Surrogate-model predictions (not simulated directly)

With ML-DFT (r2SCAN), we obtain for Sn4Ta2Te3Sb3 (space group No. 15) a free-carrier plasma frequency of 2.39 eV.

With ML-r2SCAN+rVV10, we obtain for La3GeSe2 (space group No. 71) a free-carrier plasma frequency of 3.49 eV.

Calculations on Nb5Ge3B (space group No. 193) with ML-DFT (r2SCAN) yield a free-carrier plasma frequency of 3.37 eV.

Calculations on YNi9Si4 (space group I4/mcm) with ML-DFT (r2SCAN) yield a free-carrier plasma frequency of 2.62 eV.